formula; symmetry; system; functional; migration barrier [eV]
CaScO(BO3); Pnma; Ca migration by the vacancy mechanism, charge: 2, path: the easiest; ML-r²SCAN on a learned potential's paths; 1.6